Estimates from a network trained on simulations for known or invented materials (not simulated directly).

Formula & Space group & Case & Functional & Remark & Result \\
\hline
monoclinic Mg3Se2S & Cc & substitutional fluorine on the selenium site (F_Se), in the growth that favours it most & ML-r²SCAN+rVV10 with HSE06 band edges & further charges may be stable & formation energy for E_F in the middle of the band gap 0.86 eV \\
orthorhombic TeRh2Ge4S6 & Pbca & substitutional chlorine on the sulfur site (Cl_S), in the growth that favours it most & ML-r²SCAN with HSE06 band edges & further charges may be stable & formation energy for E_F in the middle of the band gap 0.81 eV \\
SrBi2Ta2O9 & Cmc21 & Ti on Ta's site, in the growth that favours it most & ML-r²SCAN with HSE06 band edges & further charges may be stable & formation energy for E_F in the middle of the band gap 0.27 eV \\
monoclinic BaTe2F10 & C2/c & hydrogen interstitial (H_i), in the growth that favours it most & ML-r²SCAN+rVV10 with HSE06 band edges & further charges may be stable & formation energy for E_F in the middle of the band gap 0.95 eV \\
monoclinic Cu2CdGeTeS3 & Cm & nickel interstitial (Ni_i) & an ML model of the study of a defect (r²SCAN+rVV10, against HSE06's band edges) & further charges may be stable & defect formation energy for a midgap Fermi level, minimized over the allowed atomic chemical potentials 1.73 eV \\
La4Zn2NiPdS12 & R3 & interstitial H, in the growth that favours it most & ML-r²SCAN+rVV10 with HSE06 band edges & further charges may be stable & formation energy for E_F in the middle of the band gap 0.71 eV \\
monoclinic bismuth diselenide & C2/m & substitutional antimony on the selenium site (Sb_Se), in the growth that favours it most & ML-r²SCAN+rVV10 with HSE06 band edges & further charges may be stable & formation energy for E_F in the middle of the band gap 1.57 eV \\
Mg2C3 & Pnnm & interstitial H & an ML model of the study of a defect (r²SCAN, against HSE06's band edges, with one trapped carrier's self-interaction removed) & further charges may be stable & defect formation energy for a midgap Fermi level, minimized over the allowed atomic chemical potentials 1.56 eV \\
GaSb & P63mc & Al on Ga's site & an ML model of the study of a defect (r²SCAN+rVV10, against HSE06's band edges) & further charges may be stable & defect formation energy for a midgap Fermi level, minimized over the allowed atomic chemical potentials 0.04 eV \\
C16H17NO6 & P-1 & I on O's site, in the growth that favours it most & ML-r²SCAN with HSE06 band edges & further charges may be stable & formation energy for E_F in the middle of the band gap 2.47 eV \\
monoclinic Cu2HgIn2S5 & Cm & substitutional tin on the indium site (Sn_In), in the growth that favours it most & ML-r²SCAN with HSE06 band edges & further charges may be stable & formation energy for E_F in the middle of the band gap 0.27 eV \\
rhombohedral Bi16Sc15AsO48 & R3 & substitutional phosphorus on the oxygen site (P_O), in the growth that favours it most & ML-r²SCAN with HSE06 band edges & further charges may be stable & formation energy for E_F in the middle of the band gap 5.49 eV \\
tetragonal Sr3Ti2O7 & I4/mmm & substitutional gallium on the titanium site (Ga_Ti), in the growth that favours it most & ML-r²SCAN with HSE06 band edges & further charges may be stable & formation energy for E_F in the middle of the band gap -0.07 eV \\
Be2SnGeAs4 & I-4 & interstitial H, in the growth that favours it most & ML-r²SCAN with HSE06 band edges & further charges may be stable & formation energy for E_F in the middle of the band gap 1.97 eV \\
monoclinic BaMg3TiN4 & Cm & substitutional niobium on the titanium site (Nb_Ti), in the growth that favours it most & ML-r²SCAN with HSE06 band edges & further charges may be stable & formation energy for E_F in the middle of the band gap 0.17 eV \\
YGa3O6 & P63/mmc & Y on O's site, in the growth that favours it most & ML-r²SCAN with HSE06 band edges & further charges may be stable & formation energy for E_F in the middle of the band gap 3.02 eV \\